Estimated by a model fitted to DFT

{"formula": "monoclinic HfO2", "case": "Ag_Hf-P_Hf pair", "xc": "ML-predicted HSE06 hybrid DFT", "E_bind (neutral defects, isolated defects minus complex) [eV]": 4.4}
{"formula": "diamond cubic Si", "sg": "Fd-3m", "case": "interstitial Cl next to interstitial Co", "xc": "ML-HSE06 hybrid DFT", "E_bind (neutral defects, isolated defects minus complex) [eV]": 0.93}
{"formula": "4H-SiC", "sg": "P6_3mc", "case": "Mg_Si-Na_Si pair", "xc": "estimated HSE06 hybrid DFT", "E_bind (E_F at the VBM, isolated defects minus complex) [eV]": 0.36}
{"formula": "α-Al2O3", "sg": "R-3c", "case": "Hf on Al's site next to interstitial Cu", "xc": "surrogate HSE06 hybrid DFT", "E_bind (E_F at midgap, isolated defects minus complex) [eV]": -0.07}